# Learned estimates of DFT results for possibly hypothetical materials (not first-principles results)

[ML-r2SCAN] Sn3VW3SbO16 (P3m1, trigonal): shear modulus = 19.7 GPa
[ML-r2SCAN] Ti2NbNi (P4/mmm, tetragonal): shear modulus = 43.6 GPa
[ML-r2SCAN+rVV10] Li3Zn4GaIn2Si10Se10 (Cm): shear modulus = 29.8 GPa
[ML-r2SCAN+rVV10] LaAuTl2 (Cmcm, orthorhombic): shear modulus = 20.1 GPa
[ML-r2SCAN] TaNbCo4B4 (P4/mmm, tetragonal): shear modulus = 197 GPa
[ML-r2SCAN+rVV10] Mg2GaSbTe2 (Pmn21): shear modulus = 17.4 GPa
[ML-r2SCAN+U] CoSc2TiO6 (Pna21): shear modulus = 77 GPa
[ML-r2SCAN] Ni5CuZn6 (P6/mmm, hexagonal): shear modulus = 62 GPa